# Output of a DFT surrogate (not calculations)

When a-Ta$_{0.9}$Dy$_{0.1}$O$_{2.4}$ on 4H-SiC is calculated with ML-r2SCAN with hybrid band edges (remark: a learned potential made the glass; this method failed a lab check; 4f levels left out), the electron barrier is 0.34 eV.
When a-Y$_{0.9}$Be$_{0.1}$O$_{1.45}$ on 1L-MoTe$_{2}$ is calculated with ML-r2SCAN with hybrid band edges (remark: a learned potential made the glass; this method failed a lab check), the electron barrier is 2.92 eV.
We ran ML-r2SCAN with hybrid band edges on a-SnO$_{1.22}$N$_{0.52}$ on GaN (remark: a learned potential made the glass; this method failed a lab check) and found that its electron barrier is -0.75 eV.
We ran ML-r2SCAN with hybrid band edges on a-Si$_{0.9}$Hf$_{0.1}$O$_{2}$ on Ga$_{2}$AsP (remark: a learned potential made the glass; this method failed a lab check) and found that its electron barrier is 3.43 eV.
When a-Si$_{0.6}$Sc$_{0.4}$O$_{1.8}$ on 1L-MoS$_{2}$ is calculated with ML-r2SCAN with hybrid band edges (remark: a learned potential made the glass; this method failed a lab check), the electron barrier is 2.70 eV.
We ran ML-r2SCAN with hybrid band edges on a-Si$_{0.6}$Zr$_{0.4}$O$_{1.22}$N$_{0.52}$ on GaN (remark: a learned potential made the glass; this method failed a lab check) and found that its electron barrier is 1.98 eV.
We ran ML-r2SCAN with hybrid band edges on amorphous Zr0.9Ti0.1O1.22N0.52 on 4H-SiC (remark: a learned potential made the glass; this method failed a lab check) and found that its electron barrier is -0.47 eV.
We ran ML-r2SCAN with hybrid band edges on amorphous Sn0.7Al0.3O0.74N0.74 on 4H-SiC (remark: a learned potential made the glass; this method failed a lab check) and found that its electron barrier is -1.38 eV.
We ran ML-r2SCAN with hybrid band edges on a-Mg$_{2}$P$_{2}$O$_{7}$ on InGaAs$_{2}$ (remark: a learned potential made the glass; this method failed a lab check) and found that its electron barrier is 4.40 eV.
When a-NbAlO$_{4}$ on Si is calculated with ML-r2SCAN with hybrid band edges (remark: a learned potential made the glass; this method failed a lab check), the electron barrier is 0.46 eV.
We ran ML-r2SCAN with hybrid band edges on a-Y$_{0.7}$Si$_{0.3}$O$_{1.41}$N$_{0.16}$ on 4H-SiC (remark: a learned potential made the glass; this method failed a lab check) and found that its electron barrier is 0.93 eV.
When a-Ta$_{0.8}$Ir$_{0.2}$O$_{2.4}$ on Ga$_{2}$AsSb is calculated with ML-r2SCAN with hybrid band edges (remark: a learned potential made the glass; this method failed a lab check), the electron barrier is 1.51 eV.